tetragonal AgAlS$_{2}$(101) covered by WC-type ZrTe(10$\bar{1}$0); ML-r2SCAN+rVV10 (remark: this method failed a lab check); work of separation per unit area 0.39 J/m²
interface of MgSe with InAlAs (In content 25%), pseudomorphic on In$_{0.25}$Al$_{0.75}$As(001); ML-HSE06 + spin-orbit coupling (remark: this method failed a lab check); CBO (In$_{0.25}$Al$_{0.75}$As relative to MgSe) -0.01 eV
Cmcm TaB(010) on I4/mcm Co2B(101); ML-r2SCAN+rVV10 (remark: this method failed a lab check); work of separation per unit area 5.95 J/m²
orthorhombic Sr$_{2}$Rh$_{2}$As (Fdd2), neutral Sr vacancy, strontium chemical potential at its upper limit; ML-r2SCAN; defect formation enthalpy ΔH$_{f}$ 2.42 eV
La$_{0.82}$Pb$_{0.18}$O$_{1.41}$ glass; ML-r2SCAN (remark: a learned potential made the glass); static relative permittivity ε$_{r}$ 25.1
trigonal RbSr$_{2}$NCl$_{2}$ (P$\bar{3}$m1); ML-DD-RSH-CAM with spin-orbit coupling; predicted band gap 3.71 eV
orthorhombic Fe$_{3}$Ni$_{19}$AgTe$_{4}$Pd (Imm2); ML-r2SCAN; predicted band gap 0.00 eV
RbTlCdGeS4 (I-42m), S migration by the vacancy mechanism, charge: -2, path: the easiest; ML-HSE06 on a learned potential's paths; diffusion energy barrier 0.65 eV
rhombohedral ScMn$_{9}$InPd$_{3}$ (R$\bar{3}$); ML-r2SCAN; ρ(300 K) 96 μΩ-cm
Fm-3m LiI(111) on F-43m ZnS(110); ML-r2SCAN+rVV10 (remark: this method failed a lab check); work of separation per unit area 0.32 J/m²
RuAl(110) on a SrVO$_{3}$(110) substrate; ML-r2SCAN+rVV10 (remark: this method failed a lab check); interface separation energy 1.59 J/m²
YAlPb3Se12 (Cmcm), (100) surface; ML-r2SCAN; surface energy per unit area 0.17 J/m²
Rb3TeO3F3 (R3); ML-r2SCAN; bulk modulus B$_{0}$ 31.2 GPa
Ta$_{0.52}$Te$_{0.18}$Ti$_{0.15}$W$_{0.15}$O$_{2.41}$ glass; ML-r2SCAN (remark: a learned potential made the glass); static relative permittivity ε$_{r}$ 19.5
Pd5As3 (P3121), neutral Pd vacancy, Pd-rich; ML-r2SCAN; defect formation enthalpy ΔH$_{f}$ 0.68 eV
orthorhombic CaIn$_{2}$S$_{4}$ (Cccm), substitutional La on the Ca site, at the allowed chemical potentials that minimize its formation energy; ML-r2SCAN with HSE06 band edges (remark: further charges may be stable); formation energy with the Fermi level at midgap -0.34 eV
orthorhombic KNaTe (Pnma), Te vacancy, at the allowed chemical potentials that minimize its formation energy; ML-r2SCAN+rVV10 with HSE06 band edges (remark: further charges may be stable); formation energy with the Fermi level at midgap 0.11 eV
LaAlO3 (R-3), (0001) surface; ML-r2SCAN+U+rVV10; IP 4.21 eV
cubic Sc$_{6}$In$_{2}$ON (Fm$\bar{3}$m); ML-r2SCAN; bulk modulus B$_{0}$ 109 GPa
Ge$_{0.59}$As$_{0.16}$Se$_{0.25}$ glass; ML-r2SCAN with HSE06's shift (remark: a learned potential made the glass; this method failed a lab check); predicted E$_{Tauc}$ 0.50 eV
C6H8SrN6O8 (P-1); ML-r2SCAN+rVV10; predicted band gap 4.62 eV
monoclinic RbIn(HAsO$_{4}$)$_{2}$ (P2$_{1}$/c); ML-HSE06; predicted band gap 5.07 eV
rhombohedral Al$_{3}$Fe$_{6}$Ir (R3m), Fe_Ir + Ir_Fe antisite pair, charge: 0; ML-r2SCAN; antisite pair formation energy (nearby sites) -0.18 eV
monoclinic ZrSe$_{3}$(001)/tetragonal ZnF$_{2}$(100) stack; ML-r2SCAN+rVV10 with HSE06 band edges; VBO (ZrSe$_{3}$ relative to ZnF$_{2}$) 4.49 eV